ML-r2SCAN+U+rVV10 gives Zn(H2PO4)2·2H2O in P21/c (remark: without LO-TO splitting) a highest phonon wavenumber at q = 0 (without LO–TO splitting) of 3435 cm^-1. ML-r2SCAN+rVV10 predicts that Pt3Fr2S4 in Fmmm, orthorhombic (T/K = 300) has a lattice thermal conductivity without isotope scattering of 3.15 W/m-K. ML-r2SCAN with HSE06 band edges gives substitutional P on the Se site in beryllium selenide in F-43m, cubic (remark: further charges may be stable) a (0/-1) thermodynamic transition level above the valence band edge of 1.00 eV. ML-HSE06 hybrid DFT gives V on Bi's site in LaBiCu2O2Se2 in P4mm (remark: further charges may be stable) a (0/-1) thermodynamic transition level above the valence band edge of 0.75 eV. an ML model of the study of a defect (r2SCAN+rVV10, against HSE06's band edges, with one trapped carrier's self-interaction removed) gives In on Cd's site in MgCd3I8 in P63mc (remark: further charges may be stable) a defect formation energy E_f (E_F at midgap, most favorable chemical potentials) of 0.36 eV. ML-r2SCAN meta-GGA predicts that a dilute Rh solute in thallium in I4/mmm, tetragonal has a solution energy relative to the elemental solute of 0.85 eV. ML-r2SCAN+U+rVV10 gives VCl4 in Cmmm an average electron effective mass of 5.6 m_0. ML-r2SCAN meta-GGA predicts that CuPtCa3 in Pmmn, orthorhombic has a G-modulus of 18.2 GPa. ML-r2SCAN+rVV10 with HSE06 band edges gives Pm-3m ZrRu(110) on P-3m1 Ag2BaS2(0001) (remark: this method failed a lab check) an n-type Schottky barrier height of 0.02 eV. ML-r2SCAN+U gives Co2SiP4O14 in C2/c, monoclinic an average electron effective mass of 43 m_0. ML-r2SCAN meta-GGA predicts that Os2Re6Ca3Pa in P3m1, trigonal has an estimated energy gap of 0.00 eV. ML-r2SCAN meta-GGA predicts that Au4Pt10Ti in C2/m, monoclinic has an estimated energy gap of 0.00 eV. ML-r2SCAN meta-GGA predicts that the (11-26) La2CaO surface in R-3m, rhombohedral has a surface energy γ of 0.64 J m-2. an ML model of a learned potential predicts that amorphous As63La37 oxynitride with 32% N has a mass density of 5.10 g/cm3. ML-r2SCAN+U+rVV10 gives Sn3VNb6S14 in P63/mcm, hexagonal a bulk modulus B of 64 GPa. ML-r2SCAN with HSE06 band edges predicts that substitutional Ti on the vanadium site in V3YO9 in P21/m, monoclinic (remark: further charges may be stable) has a (0/-1) thermodynamic transition level above the valence band edge of 1.49 eV. ML-HSE06 hybrid DFT predicts that K4TaIr2RuO12 in R-3 has an estimated energy gap of 0.58 eV. ML-PBE0 predicts that SnTiCaRaO6 in F-43m, cubic (remark: without LO-TO splitting) has a highest phonon wavenumber at q = 0 (without LO–TO splitting) of 800 cm^-1. ML-r2SCAN meta-GGA gives Ra6La2Ga4O15 in Cc an effective mass of holes of 10.4 m_0. ML-r2SCAN+rVV10 predicts that the (20-1) TiAgRbSe3 surface in P21/m, monoclinic has an E_vac − E_VBM of 3.11 eV. ML-HSE06 hybrid DFT predicts that GaInTe2 in P-1, triclinic has an estimated energy gap of 1.13 eV. ML-HSE06 hybrid DFT gives SrVIrO5 in P-3m1 an estimated energy gap of 1.57 eV. ML-r2SCAN meta-GGA predicts that the (001) Ti4FeSiB2 surface in I4/mcm, tetragonal has a surface energy γ of 2.33 J m-2. ML-r2SCAN+rVV10 with HSE06 band edges gives Pt3Sn(111) on a scheelite-structured SrMoO4(001) substrate an n-type Schottky barrier height of 1.35 eV. ML-r2SCAN+U+rVV10 gives MoNa3F6 in P-31c, trigonal an effective mass of holes of 27.9 m_0. ML-r2SCAN+rVV10 predicts that the MnS2 bilayer (remark: this method failed a lab check) has a W_sep of 0.301 J m-2. an ML model of the study of adsorption in HSE06+D4 (starting from r2SCAN's structures) predicts that the (20-3) TaRh2Li3O6 surface in C2/m, monoclinic has a HSE06-D4 adsorption energy of CO of -2.52 eV. ML-r2SCAN meta-GGA gives the (0001) surface of Y7ZnSr16 in P6/mmm a surface energy γ of 0.51 J m-2. ML-r2SCAN meta-GGA gives La8As2N4Cl3 in R-3m a Drude plasma energy ħΩ_p of 2.52 eV. ML-r2SCAN with hybrid band edges gives a La0.6Ba0.4O1.3 gate dielectric on Si (remark: a learned potential made the glass; this method failed a lab check) a conduction band offset (insulator minus the semiconductor) of 1.24 eV. ML-DFT (PBEsol) gives NaSr3NbO6 in R-3c an estimated energy gap of 3.43 eV. ML-r2SCAN meta-GGA gives Zr11Y6Si4Ge16 in I4/mmm, tetragonal a G-modulus of 74 GPa.